formula & symmetry & system & functional & remark & result \\
\hline
Fm-3m ZrN(100) on R-3c GaF3(01-12) & - & - & ML-r²SCAN+rVV10 & this method failed a lab check & separation work 1.7 J/m² \\
wolframite NbInO4 & - & Ti_{Nb} defect, in the growth environment that most promotes this defect & ML-r²SCAN with HSE06 band edges & further charges may be stable & formation energy ΔE_f with the Fermi level at the center of the bandgap 0.0 eV \\
NH5VSe2O7 & P21/m & - & ML-r²SCAN+U & - & E_form -1.2 eV atom⁻¹ \\
Rh8In2Ti3 & I-4m2 & (100) slab & ML-DFT (r2SCAN) & - & E_vac − E_F 4.4 eV \\
Al3Pd on amorphous Al2O3 & - & - & ML-DFT (r2SCAN) & a learned potential made the glass & unrelaxed W_ad 1.6 J/m² \\
CoFeS3 & R3m & - & ML-DFT (r2SCAN) & - & mean κ_lat at 300 K with no phonon–isotope scattering (r2SCAN phonon BTE) 26 W/mK \\
AlCuS2 & I-42d & - & ML-DFT (r2SCAN) & - & ε_s 8 \\
Sr6CoC2N7 & P21212 & at a temperature of 300 K & ML-DFT (r2SCAN) & - & lattice thermal conductivity κ_pure of isotopically pure material 1.5 W/mK \\
GaN & F-43m & N migration by the vacancy mechanism, charge: -3, path: the easiest & ML-HSE06 on a learned potential's paths & - & migration energy barrier 2.9 eV \\
Al(111) on NaTaO3(010) (orthorhombic perovskite structure) & - & - & ML-r²SCAN+rVV10 with HSE06 band edges & - & Φ_Bn 0.0 eV \\
monolayer MoSSe (S side down) on a TiN(110) electrode & - & - & ML-r²SCAN+rVV10 & - & work per unit area to rigidly separate the interface 1.4 J/m² \\
TbN & P63/mmc & Be_{Tb} defect & ML-hybrid DFT (HSE06) & further charges may be stable; 4f levels left out & trap level E_t − E_v (0/-) 0.1 eV \\
melt-quenched amorphous Si0.91Mg0.09O1.51N0.27 & - & - & ML-DFT (r2SCAN) & a learned potential made the glass & energy of formation -2.6 eV atom⁻¹ \\
Pm-3m ScAl3(100) on Fm-3m CeO2(111) & - & - & ML-r²SCAN+rVV10 with HSE06 band edges & this method failed a lab check & Φ_Bn 0.8 eV \\
Lu3TiV7PO24 & P1 & - & ML-hybrid DFT (HSE06) & - & E_form -2.8 eV atom⁻¹ \\
ordered K0.5Cs0.5SbSe2 & P-1 & - & ML-r²SCAN+rVV10 & - & E_form -0.8 eV atom⁻¹ \\
monolayer ZrNCl on a Ti(0001) electrode & - & - & ML-r²SCAN+rVV10 & - & work per unit area to rigidly separate the interface 1.6 J/m² \\
film of MoB(001) [I41/amd] on Sb2Te3(0001) [R-3m] & - & - & ML-r²SCAN+rVV10 with HSE06 band edges & this method failed a lab check & Φ_Bn -0.3 eV \\
GaCoGe2 & I4/mmm & - & ML-DFT (r2SCAN) & - & E_form 0.1 eV atom⁻¹ \\
Sr3Ag2Hg2P4 & P-3m1 & (11-22) surface & ML-r²SCAN+rVV10 & - & E_vac − E_F 3.4 eV \\
PbPd4P3 & Imm2 & (010) slab & an ML model of the study of adsorption in HSE06+D4 (starting from r²SCAN's structures) & - & adsorption energy ΔE_F calculated with HSE06+D4 -0.7 eV \\
TiN(100) [Fm-3m] on a SrAgP(10-12) [P63/mmc] substrate & - & - & ML-r²SCAN+rVV10 & this method failed a lab check & separation work 0.9 J/m² \\
Be on an a-ZrO2 substrate, interfacial oxygen 7 nm⁻² & - & - & ML-DFT (r2SCAN) & a learned potential made the glass & unrelaxed W_ad 3.5 J/m² \\
Fe8Ge2O15 & Cmcm & F_{O} defect & ML-hybrid DFT (HSE06) & further charges may be stable & trap level E_t − E_v (+/0) 1.5 eV \\